Machine-learning estimates, not calculations

{"formula": "Fm-3m HoAs(100)/Pnma IrSi(011) interface", "xc": "estimated r2SCAN+rVV10", "work of separation W_sep [J/m²]": 1.81}